Machine-learning estimates for known or invented materials (not calculations)

* a-Bi$_{0.87}$Zr$_{0.13}$O$_{1.57}$: ML-r2SCAN+rVV10 (remark: a learned potential made the glass) density 8.00 g cm⁻³
* amorphous silicon tantalum barium boron oxynitride (Si$_{0.8}$Ta$_{0.08}$Ba$_{0.06}$B$_{0.06}$O$_{1.323}$N$_{0.418}$): ML-r2SCAN+rVV10 (remark: a learned potential made the glass) density 3.18 g cm⁻³
* Si–B–P–O glass (18.1 at.% Si, 8 at.% B, 7.4 at.% P and 66.6 at.% O): ML-r2SCAN+rVV10 (remark: a learned potential made the glass) density 2.22 g cm⁻³
* a-Ga$_{0.45}$Ta$_{0.26}$P$_{0.16}$H$_{0.13}$: ML-r2SCAN meta-GGA (remark: a learned potential made the glass) density 8.92 g cm⁻³
* a-B$_{0.45}$Te$_{0.31}$S$_{0.24}$: ML-r2SCAN+rVV10 (remark: a learned potential made the glass) density 4.00 g cm⁻³
* a-B$_{0.54}$Si$_{0.23}$K$_{0.12}$La$_{0.11}$O$_{1.5}$: ML-r2SCAN+rVV10 (remark: a learned potential made the glass) density 2.72 g cm⁻³
* a-Te$_{0.56}$Al$_{0.36}$Ti$_{0.08}$O$_{1.82}$: ML-r2SCAN+rVV10 (remark: a learned potential made the glass) density 4.68 g cm⁻³
* amorphous Si66B9W7Mo18: ML-r2SCAN meta-GGA (remark: a learned potential made the glass) density 5.99 g cm⁻³
* a-Sb$_{0.4}$Ge$_{0.33}$Te$_{0.27}$: ML-r2SCAN+rVV10 (remark: a learned potential made the glass) density 5.79 g cm⁻³
* a-Mg$_{0.56}$Al$_{0.44}$O$_{1.22}$: ML-r2SCAN+rVV10 (remark: a learned potential made the glass) density 3.01 g cm⁻³
* a-S$_{0.51}$Se$_{0.42}$Ge$_{0.07}$: ML-r2SCAN+rVV10 (remark: a learned potential made the glass) density 3.11 g cm⁻³
* a-La$_{0.54}$Ti$_{0.34}$Zr$_{0.08}$Ta$_{0.04}$O$_{1.75}$: ML-r2SCAN+rVV10 (remark: a learned potential made the glass) density 5.65 g cm⁻³